1. Ba4Sr3Ca9Ge4 (Pm-3m): ML-DFT (r2SCAN) ω<sub>p</sub> 1.31 eV
2. Sn2SiSe4 (Cm): ML-r2SCAN+rVV10 hole effective mass 0.47 m0
3. Li<sub>2</sub>CO<sub>3</sub>(001) (zabuyelite structure)/Ru(0001) interface: ML-r2SCAN+rVV10 with HSE06 band edges n-type Schottky barrier 4.07 eV
4. Ge(110) with a LaAsTe(001) overlayer: ML-r2SCAN+rVV10 (remark: this method failed a lab check) ideal work of separation (W<sub>sep</sub>) 1.07 J/m2
5. BeZn3C4N8 (P1), at 300 K: ML-DFT (r2SCAN) isotope-pure lattice thermal conductivity (LTC) 7.2 W/(m K)
6. TaSi<sub>2</sub>(0001) (C40 structure)/Sn(100) interface: ML-r2SCAN+rVV10 (remark: this method failed a lab check) separation work 2.03 J/m2
7. CrNaHB<sub>2</sub>O<sub>6</sub> (C2/c): ML-r2SCAN+U compression modulus 111 GPa
8. Sc5AlCo2Rh5 (Amm2), (031) surface: ML-RPBE ΔE_OH* (RPBE) -1.70 eV
9. Sn<sub>2</sub>In<sub>21</sub>Mg<sub>9</sub>CaBa<sub>2</sub> (Pmm2): ML-DFT (r2SCAN) ω<sub>p</sub> 4.25 eV
10. crystalline HfTaN<sub>2</sub>/Al<sub>2</sub>O<sub>3</sub> gate stack, with 4.5 interfacial O atoms per nm²: ML-DFT (r2SCAN) (remark: a learned potential made the glass) unrelaxed work of adhesion 4.54 J/m2
11. InZnZr<sub>2</sub> (P-1): ML-r2SCAN+rVV10, quasi-harmonic to first order α<sub>V</sub>/3 at room temperature (r2SCAN) 9.9 ppm/K
12. Ce<sub>6</sub>Si<sub>4</sub>S<sub>17</sub> (P-1): ML-hybrid DFT (HSE06) predicted bandgap energy 3.20 eV
13. amorphous Fe58Bi23Zn13Al6 oxide: ML-r2SCAN with HSE06's shift (remark: a learned potential made the glass; this method failed a lab check) predicted band gap energy by the Tauc method 3.55 eV
14. interface of Ga<sub>0.0625</sub>In<sub>0.9375</sub>As with GaSb<sub>0.8125</sub>As<sub>0.1875</sub> on a (110) GaP substrate: ML-HSE06+SOC (remark: this method failed a lab check) VBM of In<sub>0.9375</sub>Ga<sub>0.0625</sub>As relative to GaAs<sub>0.1875</sub>Sb<sub>0.8125</sub> -0.60 eV
15. WCuO<sub>4</sub> (P-42m): ML-r2SCAN+U+rVV10 predicted bandgap energy 1.76 eV
16. PdSc<sub>5</sub>Te<sub>4</sub> (C2/m): ML-DFT (r2SCAN) rigidity modulus 32.8 GPa
17. CoTe<sub>8</sub>IrPd<sub>5</sub> (R3m): ML-r2SCAN+rVV10 compression modulus 79 GPa
18. Mn<sub>7</sub>HgO<sub>12</sub> (Im-3), mercury–manganese anti-site defect pair, charge: 0: ML-r2SCAN+U site-exchange energy for two neighboring atoms 2.07 eV
19. a-Al<sub>0.61</sub>Mg<sub>0.39</sub>O<sub>1.31</sub>: ML-r2SCAN+rVV10 (remark: a learned potential made the glass) Young's modulus of elasticity 137 GPa
20. a-Ge<sub>0.46</sub>Hf<sub>0.35</sub>Ta<sub>0.19</sub>O<sub>2.1</sub>: ML-DFT (r2SCAN) (remark: a learned potential made the glass) static dielectric constant 11.7
21. Y2MnPdO6 (P21/c): ML-r2SCAN+U (remark: without LO-TO splitting) top zone-centre optical mode 605 cm⁻¹
22. VLuO<sub>4</sub> (I4<sub>1</sub>/amd), Al incorporated on the vanadium sublattice: ML-r2SCAN with HSE06 band edges (remark: further charges may be stable) acceptor ionization energy (0/−) 1.51 eV
23. interface of Ga<sub>0.75</sub>In<sub>0.25</sub>Sb with In<sub>0.625</sub>Al<sub>0.375</sub>As<sub>0.8125</sub>Sb<sub>0.1875</sub> on a (001) GaSb substrate: ML-HSE06+SOC (remark: this method failed a lab check) VBM of In<sub>0.25</sub>Ga<sub>0.75</sub>Sb relative to In<sub>0.625</sub>Al<sub>0.375</sub>As<sub>0.8125</sub>Sb<sub>0.1875</sub> 0.62 eV
24. Ni<sub>4</sub>Ta (P-3m1): ML-DFT (r2SCAN) compression modulus 234 GPa